Calculated results with some random noise added

## wurtzite GaN (space group P63mc), B on Ga's site next to Sc on Ga's site
approximate HSE06 results
fixed-charge binding energy for B_Ga(+1) + Sc_Ga(0) → B_Ga–Sc_Ga(+1): 0.11 eV

## HfZrO4 (space group Pc), nearest-neighbour pair of C on the O sublattice and a single Al atom replacing Hf, an ordered alloy
approximate HSE06 results
remark: the host may rearrange around C_O(+4)
reaction energy gain for Al_Hf(-1) + C_O(+4) → Al_Hf–C_O(+3): 2.92 eV

## monoclinic ZrO2 (space group P21/c), F_i-F_i complex
approximate HSE06 results
remark: the host may rearrange around F_i–F_i(0); the host may rearrange around F_i(0); F_i can rearrange into a lower defect
association energy for F_i(0) + F_i(0) → F_i–F_i(0): 1.94 eV

## polar orthorhombic HfO2, substitutional Al on the Hf sublattice paired with a N_O substitution
approximate HSE06 results
binding energy in the neutral charge state: 1.11 eV